These calculated values have been blurred a little, so none is exact.

Approximate r2SCAN (Ansatz, on VASP's structure, k points: 4) puts the E$_{seg}$ relative to the bulk for B for Ge in plane 2 (site 2, with 4 Ge as neighbours) at a contact of amorphous Ti0.50Ge0.50 on Ge, sample 1 at about 0.00 eV.
Evaluating the p-SBH for a NbB/Ga$_2$AsP(001) Schottky contact (remark: this method failed its lab check) with approximate r2SCAN with HSE06 band edges gives about 1.3 eV.
The ΔE$_c$ (HfO$_2$ relative to BaTiO$_3$) for the HfO$_2$(10-1) (P2$_1$/c)/BaTiO$_3$(110) (P4mm) interface, according to approximate r2SCAN+rVV10 with HSE06 band edges, is about 2.09 eV.
If approximate r2SCAN is used for a F–F defect pair (F$_{\mathrm{O}}$–F$_{\mathrm{O}}$) in rhombohedral perovskite lanthanum aluminum oxide, the resulting lowest energy found relative to the nearest-neighbour configuration for defects 5.36 Å apart in charge state +2 is -0.1 eV.
We report the approximate HSE06 with spin–orbit coupling ΔE$_v$ (CdSe relative to Hg$_{0.5}$Cd$_{0.5}$Se) for CdSe/Hg0.5Cd0.5Se on Hg0.0625Cd0.9375Se(110) as -0.25 eV.
The transition level ε(+/−) measured from the VBM obtained with approximate r2SCAN for an interstitial F atom (F$_{\mathrm{i}}$) in wurtzite gallium mononitride (remark: F_i can rearrange into a lower defect) is about -0.5 eV.
Modelling the GaAs/Hg$_{0.125}$Zn$_{0.125}$Mg$_{0.75}$S interface, (110) orientation, at the in-plane lattice constant of GaAs (remark: this method failed a lab check: barrier for electrons) with approximate HSE06 with spin–orbit coupling, one finds that the ΔE$_c$ (Hg$_{0.125}$Zn$_{0.125}$Mg$_{0.75}$S relative to GaAs) is about 0.31 eV.
For B_Si at the a-Ti$_{0.50}$Si$_{0.50}$/Si contact (plane 3, site 1, 4 Si neighbours, sample 23), the E$_{seg}$ relative to the bulk expected from approximate HSE06 with spin–orbit coupling (Ansatz) is about -0.54 eV.
Applied to a Zr–Si defect pair (Zr$_{\mathrm{La}}$–Si$_{\mathrm{La}}$) in A-type lanthanum(III) oxide (remark: the host may rearrange around Si_La–Zr_La(0)), approximate HSE06 gives the metastable transition level ε(0/−) measured down from the CBM as 0.01 eV.
